Estimates, from a fitted model

ML-estimated modulus of compression [gigapascals]
LiGe2S3I6N21: 12.4
MnClF: 48.3
LiZnAsO4: 65
LaSiPd3 (No. 99): 111
CaCeO3: 120
EuClF: 56
Ge4Hf5: 143
TmGaNi4: 153
Cs3N: 10.3
ZrC0.49O0.51 (No. 225): 217
ReBr4: 13.4
P2Ir4O9: 166
Mn4SiC4: 214
Mg3Ga2Si6O18: 151
ScMnSeO: 83
SrFe2(SiO4)2: 91
Pd2W3N: 346
SrSiBr2O8: 48.3
BiMo9H7Se3: 99
HgS0.37Se0.63: 57
AuVGeO: 118
Ce0.2Eu0.8Pd3B0.32: 134
Cr2MnGa: 119
Sn0.97Si0.03: 49.7